Estimates, from a fitted model

# ML-estimated formation enthalpy [eV/atom]; ML-estimated thermal conductivity [W/(m K)]
EuAu₂ = -0.75, 24
Ti6ReNiMo14 = -0.16, 27
VGe₂ (space group C2/m) = -0.17, 10
LuSmO3 = -3.85, 2.3
Rb₃GaTe₃ = -1.03, 0.65
CsAuCl₄ = -1.09, 0.69
Fe0.98Ga1.02O3 = -1.96, 10
La3Mo2Br12 = -1.75, 0.8
Zr₃O₅ = -3.52, 5.7
TeSe2 = -0.03, 1.6
VMo2 = -0.07, 100
Mn₃AsCl₃ = -1.10, 1.6
PdHfF6 = -3.02, 2.9
SnGePd = -0.42, 24
MnF₄ = -2.33, 2.7
CrK₂N₂O₅ = -1.14, 1.9
Br₃Na = -0.96, 0.60
TmMgFeO4 = -2.92, 5.3
Ir₃C = -0.01, 29
MgN2O6 = -0.97, 3.2
P₂OH₄ (space group C2/c) = -0.38, 2.2
Fe₂.₃₃Ge₀.₆₇O₄ = -1.72, 4.4
Bi₂Ag₁₀I₃F₁₉ = -1.38, 0.31
Cs₄FeS₃ = -1.21, 0.8
CsC = -0.02, 1.5
K5Al3F14 = -3.60, 2.7
Tl2Se3 (space group Ia-3) = -0.23, 0.52
I3N = 0.35, 1.1
PBr₄ = -0.44, 1.0
ZnSi = 0.01, 18
NiBF₅ = -2.66, 3.4